Estimates, from a fitted model

For each compound: ML-estimated band gap [electron volts]; ML-estimated bulk modulus K [GPa]; ML-estimated melting point T_m [kelvin]
MgAg2SiS4 = 3.27 62 1200
C2/m LiV0.05P0.95H2O2 = 3.54 19.1 600
CoIn₂Se₄ = 1.32 36.7 1200
KCaAs = 1.27 28.7 1400
Hf₀.₉₅P₀.₀₅S₃ = 2.10 43.5 1500
In₀.₉₁Al₀.₀₉As = 0.61 61 1200
KMgP₀.₉V₀.₁O₄ = 4.71 58 1300
BaAsSe3 = 1.76 26.0 1000
Mn₀.₀₃Co₀.₉₇I₂O₆ = 3.57 29.6 760
Ga₀.₀₂In₀.₉₈P = 1.40 69 1300
Cmcm Sn₂SbS₁.₈₇Se₀.₁₃I₃ = 1.57 20.5 680
As0.9P0.1 = 0.59 37.8 790
BaLaCuSe₃ = 2.09 46.4 1500
Ta₁.₉₅Bi₀.₀₅O₅ = 3.99 175 1900
Pb₀.₁₈Sn₀.₈₂Te = 0.08 39.9 1000
Ge₀.₀₃Pb₀.₉Se₀.₉₇S₀.₁ = 0.33 47.5 1200
Cs2HgS2(H2O)2 = 2.95 15.6 620
LiSb2AuSe6 = 1.03 31.3 770
Cu0.88Ga0.815Si0.17S1.98O0.02 = 2.52 90 1300
Y₂ZnTe₄ = 0.97 42.7 1500
Ca₄F₆O = 9.32 87 1700
Sr3HoB3O9 = 6.20 80 1800
Rb₄SnAs₃Se₇ = 1.62 16.1 800
S₀.₁Se₀.₉ = 1.96 14.8 470
K₀.₆Rb₀.₄Ga₃ = 0.61 34.5 750
Be₀.₆Zn₀.₄S = 4.31 91 1800
TlAs₂I₇ = 2.01 13.5 500
P42/mnm Si0.6Sn0.4O2.051H0.102 = 5.26 154 1700
Si₀.₂₇Ge₀.₇₃ = 0.97 81 1100
Ge₀.₈₅Si₀.₁₅ = 0.86 78 1000
Cu₆Hg₃As₄O₁₂ = 2.13 48.0 910
KTmCo₂O₅ = 1.23 129 1700